Estimated by a model fitted to DFT

4H-SiC, W on the Si site beside Ti replacing a Si atom; ML-estimated HSE06; binding energy, neutral complex from neutral partners 0.24 eV
low quartz (SiO2), interstitial Cu beside a P_Si substitution; ML-estimated HSE06 (remark: shallow levels aren't counted); transition level above valence band (+3/+2) 0.64 eV
wurtzite GaN, P-on-Ga substitution next to substitutional As on the N site; ML-predicted HSE06; complex binding energy for total charge 0 1.09 eV
β-Ga2O3, P_Ga-V_O pair; ML-estimated HSE06; energy gain upon P_Ga(+2) + v_O(0) → P_Ga–v_O(+2) 0.01 eV
Hf0.5Zr0.5O2 in hafnia's polar orthorhombic form, with Hf and Zr in alternate (001) planes, Al_Zr-Te_O pair; surrogate HSE06 (remark: shallow levels aren't counted); -1/-3 level relative to the VBM 5.54 eV
α-Al2O3, Co_i interstitial beside Ti substituting for Al; surrogate HSE06; binding energy of the complex formed via Ti_Al(-1) + Co_i(-1) → Ti_Al–Co_i(-2) 0.61 eV
HfO2 in Pca21, Se on the O site paired with a O vacancy carrying total charge 0, polar orthorhombic; surrogate r2SCAN; long-range migration barrier 2.98 eV
cubic diamond (C), I substituting for C in the first coordination shell of Si on the C sublattice; ML-HSE06; energy released by the reaction I_C(0) + Si_C(0) → I_C–Si_C(0) -0.24 eV
wurtzite AlN in P63mc, I on N's site next to Lu on Al's site; ML-predicted HSE06; neutral binding energy 0.41 eV
monoclinic ZrO2, titanium replacing a zirconium atom paired with a W_Zr substitution; surrogate HSE06; reaction energy gain for Ti_Zr(0) + W_Zr(+1) → Ti_Zr–W_Zr(+1) 0.14 eV
diamond cubic Si, interstitial Li beside a Cu_i interstitial; ML-estimated HSE06; binding energy of the neutral pair 0.41 eV
cubic Sc2O3 in Ia-3, nearest-neighbor pair of tungsten substituting for scandium and tin replacing a scandium atom; ML-HSE06 (remark: shallow levels aren't counted); thermodynamic charge transition level (+3/+2) from the valence band 2.82 eV